Predictions of a model fitted to DFT (not first-principles results):

According to ML-r²SCAN, Co4FeRe [P-6] has a ΔEf of 0.11 eV/atom. According to ML-r²SCAN, the (10-10) surface of Ti3O [R32] has a work function Φ of 3.25 eV. At the ML-r²SCAN level, rhodplumsite (Pb2Rh3S2) shows a bulk modulus B of 99 GPa. According to ML-r²SCAN, BaGaO4B(010) surface [Ccc2] (from the bulk band edges) has an ionization energy of 5.80 eV.